# Estimates from a network trained on simulations

Compound	Method	Remark	n-type Schottky barrier height [eV]
monolayer WSi2N4 on RuO2(110)	ML-r2SCAN+rVV10 with HSE06 band edges	this method failed a lab check	2.06
monolayer SnS on Pd(110)	ML-r2SCAN+rVV10 with HSE06 band edges	this method failed a lab check	0.95
Pt$_{3}$Sn (111)/monolayer PdS$_{2}$	ML-r2SCAN+rVV10 with HSE06 band edges	this method failed a lab check	0.66
monolayer PbI2 on Pd(100)	ML-r2SCAN+rVV10 with HSE06 band edges	this method failed a lab check	1.00
NbN (100)/monolayer SnO	ML-r2SCAN+rVV10 with HSE06 band edges	this method failed a lab check	1.36
Ta$_{2}$Se/monolayer GeSe	ML-r2SCAN+rVV10 with HSE06 band edges	this method failed a lab check	0.68
monolayer MoS2 on Pd(100)	ML-r2SCAN+rVV10 with HSE06 band edges	this method failed a lab check	0.94
monolayer antimonene on Pd(100)	ML-r2SCAN+rVV10 with HSE06 band edges	this method failed a lab check	1.02